a Pt3Ge2 (001) contact to GeS (100) was studied in ML-r2SCAN+rVV10 with HSE06 band edges (remark: this method failed a lab check), where its n-type SBH equals 0.94 eV. Within an ML model of a dielectric-dependent hybrid + SOC, the Ba0.5Pb0.5Hf0.25Ti0.75O3/KTaO3 interface, coherently strained to (001)-oriented SrTiO3 (remark: this method failed a lab check) is found to have a conduction band lineup (KTaO3 measured from Ba0.5Pb0.5Hf0.25Ti0.75O3) of 0.18 eV. tetragonal manganese cadmium nitride (Mn2CdN2) in P42/nmc was studied in ML-r2SCAN, where its shear modulus G equals 46.6 GPa. Within ML-r2SCAN, a (100) slab of orthorhombic diiron arsenide (Fe2As) in Pnma is found to have a work function Φ of 4.36 eV. Within ML-r2SCAN+rVV10, the neutral scandium vacancy in rhombohedral scandium sesquitelluride (Sc2Te3) in R-3m (Sc-rich growth conditions) is found to have a formation energy of 5.44 eV. The (113) surface of Ti2AlSi3 in Amm2 was studied in an ML model of the study of adsorption in HSE06 (starting from r2SCAN's structures), where its adsorption energy E_ads of OH calculated with the HSE06 hybrid functional equals -1.43 eV. Cs3TlGd2Se6 in C2/m was studied in ML-r2SCAN+rVV10, where its estimated bandgap energy equals 0.87 eV. Substitutional copper on the silicon site in hexagonal carborundum (SiC) in P63mc was studied in an ML model of the study of a defect (r2SCAN, against HSE06's band edges) (remark: further charges may be stable), where its defect formation energy (DFE) with EF at the center of the band gap, under defect-favoring growth conditions equals 4.73 eV.